Output of a DFT surrogate for possibly hypothetical materials (not first-principles results).

[ML-r2SCAN+rVV10] Ca2La4Sb3O2 (I4/mmm): shear modulus of elasticity = 36 GPa